Estimated by a model fitted to DFT

ferroelectric orthorhombic HfO2, La at a site normally held by Hf paired with Sn occupying one Hf site at nearest-neighbour distance
functional: ML-predicted HSE06
binding energy, neutral complex from neutral partners: 0.25 eV

beta-SiC, O on Si's site next to Sb on Si's site
functional: surrogate HSE06
pair binding energy (O_Si(0) + Sb_Si(+1) + e⁻ → O_Si–Sb_Si(0)): 0.89 eV